Values estimated by a neural network for real and hypothetical materials (not simulated directly):

## amorphous Zr0.66Mg0.34O1.66
ML-r²SCAN+rVV10 results
remark: a learned potential made the glass
formation energy per atom (E_form): -3.47 eV atom⁻¹

## In0.125Al0.4375Ga0.4375N/Al0.75In0.25N interface, (10−10) orientation, at the in-plane lattice constant of ZnO
ML-HSE06 + SOC results
remark: this method failed a lab check
ΔEc (In0.25Al0.75N relative to In0.125Al0.4375Ga0.4375N): -0.02 eV

## amorphous Zr0.75Nb0.18Ge0.07O2.09
ML-r²SCAN with HSE06's shift results
remark: a learned potential made the glass; this method failed a lab check
estimated Tauc band gap: 4.51 eV

## PrOI(001) [P4/nmm]/Ge(111) [Fd-3m] heterostructure
ML-r²SCAN+rVV10 with HSE06 band edges results
remark: 4f levels left out
ΔEv (PrOI relative to Ge): -2.34 eV

## monoclinic hafnium aluminum vanadium carbide (Hf3Al2V5C4) (C2)
ML-DFT (PBEsol) results
bulk resistivity at room temperature: 52 micro-ohm cm

## Gd3AlVS7 (P63)
ML-r2SCAN meta-GGA results
CBM effective mass: 7.5 m0

## orthorhombic Sn5K10Te9Se6 (Fmm2)
ML-r²SCAN+rVV10, without spin-orbit coupling, over all directions results
CBM effective mass: 0.52 m0

## monoclinic Sb2ScCrS6 (P2_1/c)
ML-r2SCAN meta-GGA results
remark: without LO-TO splitting
highest-frequency Γ mode without LO–TO splitting: 353 cm^-1

## CrSb(10-11) [P6_3/mmc] deposited on La3TaO7(110) [Cmcm]
ML-r²SCAN+rVV10 results
remark: this method failed a lab check
work of separation per unit area: 1.44 J/m^2

## orthorhombic cadmium silver oxide (CdAg2O4) (Pmna)
ML-r2SCAN meta-GGA results
incompressibility: 91 GPa

## tetragonal Ni-V compound NiV3(001) slab (P4/nmm)
an ML model of the study of adsorption in HSE06+D4 (starting from r²SCAN's structures) results
adsorption energy ΔE_H calculated with HSE06+D4: -0.95 eV

## bilayer TiSiSe3
ML-r²SCAN+rVV10 results
remark: this method failed a lab check
separation energy per unit area: 0.287 J/m^2

## amorphous Se0.88Te0.08In0.04
ML-r²SCAN+rVV10 results
remark: a learned potential made the glass
formation energy per atom (E_form): 0.04 eV atom⁻¹

## orthorhombic niobium gallium silicide (Nb12Ga3Si) (Pmmm)
ML-r2SCAN meta-GGA results
bulk resistivity at room temperature: 145 micro-ohm cm

## cubic Si (Fd-3m), hydrogen interstitial defect
ML-HSE06 hybrid DFT results
remark: further charges may be stable
E(+/0) - E_VBM: 0.78 eV

## Cu3Sn(100) [Pmmn] on top of K3Bi(0001) [P6_3/mmc]
ML-r²SCAN+rVV10 with HSE06 band edges results
remark: this method failed a lab check
Schottky barrier height for electrons: -0.12 eV